Every entry in this file is a machine-learned estimate of what the listed functional would return, not a calculated or measured result. Some random noise has been added.

In ML-estimated r2SCAN, the segregation energy (final minus initial energy as the dopant leaves the semiconductor interior for the best interface site) associated with an extra Zr atom between lattice sites at the buried interface of Y3Si5 (AlB2 type with ordered vacancies)-covered Ge(110) (remark: an idealized interface) is about -2.73 eV.
Our ML-estimated r2SCAN estimate of the segregation energy for one P atom in place of a host Si atom at the interface that Si(001) forms with amorphous Y0.8Al0.2O1.5 (remark: an idealized interface; a learned potential made the glass) is about -0.08 eV.
If you need the dopant segregation energy (best interface site relative to the semiconductor interior, negative if the interface is preferred) for an interstitial Zn atom at the buried interface of GdSi2-covered Ge(001) (remark: an idealized interface), ML-estimated r2SCAN gives about -2.7 eV.
For TiAl2 (relaxed from COD 1528043) on Si(110) with an interstitial N atom at the interface (remark: an idealized interface), ML-estimated r2SCAN gives the dopant segregation energy (positive if the dopant prefers the semiconductor interior to every interface site) as -2.4 eV.
Density functional theory with ML-estimated r2SCAN puts the segregation energy per atom (most stable interface position minus a position inside the semiconductor) for Sn on the Si sublattice at the SiGe(001) face beneath a layer of Pd3Pb (remark: an idealized interface) at -0.6 eV.
Applied to substitutional B at the Ge(110) face beneath a layer of ZrNi2Ga (relaxed from COD 1522464) (remark: an idealized interface), ML-estimated r2SCAN gives the dopant segregation energy as -0.5 eV.
For the B_Si substitutional defect at the NbCr2/Si(111) interface (remark: an idealized interface), the ML-estimated r2SCAN segregation energy per dopant atom is -0.97 eV.
ML-estimated r2SCAN | one Al atom in place of a host Si atom at the amorphous Zr0.6Tm0.4O1.54N0.17/Si(001) interface (remark: an idealized interface; a learned potential made the glass) | segregation energy (dopant energy at the best interface site minus that inside the semiconductor) | -0.3 eV
Modelling Sb on a host lattice site at the interface of HfRh (relaxed from COD 1522742) on Si(111) (remark: an idealized interface) with ML-estimated r2SCAN, one finds that the segregation energy per atom (most stable interface position minus a position inside the semiconductor) is -0.9 eV.
